Surrogate-model predictions

{"formula": "P63/mmc Ta2GaC(0001) on Pnma Co2Si(101)", "xc": "surrogate r2SCAN+rVV10", "work of separation [J/m²]": 5.74}